Within ML-hybrid DFT (HSE06), OsK2O2Br4 (Cmmm) is found to have an electronic permittivity of 3.25.

Within ML-r2SCAN+rVV10 with HSE06 band edges, I-42m Zr3GeO8(001) on F-43m BeS(110) is found to have a valence offset (film less substrate) of -2.38 eV.

In0.0625Al0.125Ga0.8125N/Al0.3125Ga0.6875N on ZnO(10−10) was studied in ML-HSE06 + SOC (remark: this method failed a lab check), where its hole barrier from the first layer into the second equals 0.10 eV.

amorphous niobium-tellurium-selenium (8 at.% Nb, 11 at.% Te and 81 at.% Se) was studied in ML-r2SCAN with HSE06's shift (remark: a learned potential made the glass; this method failed a lab check), where its estimated Tauc gap equals 1.13 eV.

Pcca BiGaO3(010) on R-3c TeO3(01-12) was studied in ML-r2SCAN+rVV10 with HSE06 band edges, where its valence offset (film less substrate) equals 2.43 eV.

Within ML-DFT (r2SCAN), Sn3NiZr3 (C2/m) is found to have a plasma frequency of 2.26 eV.

Within ML-r2SCAN+U+rVV10, UTl2Cl6 (P2_1/c) (remark: without LO-TO splitting) is found to have a highest zone-center phonon of 289 cm⁻¹.

Within ML-r2SCAN+rVV10, the rock salt-structured TaC(110)–Ga(010) interface (remark: this method failed a lab check) is found to have a work of separation of 3.10 J/m².

Within ML-r2SCAN+U, Nb2RuO5 (P-1) is found to have a formation energy of -2.30 eV per atom.

BiLa4Sb2Te (P2/m) was studied in ML-r2SCAN+rVV10, where its plasma frequency equals 3.13 eV.

Within ML-hybrid DFT (HSE06), O substituting for As in BeSiAsP (I2_12_12_1) (remark: further charges may be stable) is found to have a transition level above valence band (+1/0) of 1.02 eV.

Ga2Te5 (Pnnm) was studied in ML-r2SCAN and r2SCAN+rVV10, where its static dielectric constant equals 25.3.

Ca2ClO2F (Cmmm) was studied in ML-r2SCAN+rVV10, where its electron effective mass equals 0.88 electron masses.

largely disordered RuHf on amorphous Al2O3 with 4.5 O/nm² between them was studied in ML-DFT (r2SCAN) (remark: a learned potential made the glass; this method failed a lab check), where its effective work function equals 3.96 eV.

Y6Fe2Sn (Immm) was studied in ML-DFT (r2SCAN), where its phonon-limited resistivity at 300 K equals 172 μΩ cm.

Within ML-DFT (r2SCAN), Co21Ge2C6 (P4mm) is found to have a phonon-limited resistivity at 300 K of 80 μΩ cm.